Learned estimates of DFT results for real and hypothetical materials.

| Compound | Theory | Remark | Static dielectric constant |
|---|---|---|---|
| amorphous (ZnO)0.83(SiO2)0.09(WO3)0.08 | ML-r2SCAN | a learned potential made the glass | 12.6 |
| amorphous Si47Ca32Ti21 oxide | ML-r2SCAN | a learned potential made the glass | 9.8 |